formula, symmetry, method, remark, result
HfPdO4, "P2/c, #13", ML-r²SCAN, -, static relative permittivity 20.5
InGaP (In fraction 0.8125)/AlGaSb (Al fraction 0.375) interface on CdS0.125Se0.875(001), -, ML-HSE06 + SOC, this method failed a lab check, valence band offset ΔEv (positive if lower in the second layer) -0.74 eV